# Predictions of a model fitted to DFT

With ML-r2SCAN+rVV10, we obtain for HAs2PO6 in Cmme a me* of 1.2 m_0.
Calculations on amorphous cobalt-yttrium-nickel (72 at.% Co, 25 at.% Y and 3 at.% Ni) with ML-r²SCAN (remark: a learned potential made the glass) yield an energy of formation of 0.0 eV/atom.
With ML-r²SCAN, we obtain for the Ca2Th2Ge3(301) surface in I213 a surface energy σ of 1.1 J m-2.
Calculations on V4SiCo3 in Im-3m with ML-r²SCAN yield a predicted band gap of 0.0 eV.
Calculations on In0.5Al0.5As0.4375Sb0.5625/AlSb on In0.0625Al0.9375Sb(001) with ML-HSE06+SOC (remark: this method failed a lab check) yield a band offset CBM(AlSb) − CBM(In0.5Al0.5As0.4375Sb0.5625) of 0.6 eV.
With ML-r2SCAN+rVV10, we obtain for Zn4SbAs7S16 in C2/m (remark: without LO-TO splitting) a highest Γ-point phonon frequency of 382 cm^-1.
With ML-HSE, we obtain for SrV2S6 in Pnc2 a clamped-ion dielectric permittivity ε(∞) of 8.
Calculations on nickel substituting for copper in YCuS2 in P-421m with ML-r2SCAN+rVV10 with HSE06 band edges (remark: further charges may be stable) yield a (0/−1) level relative to the valence band maximum of 1.8 eV.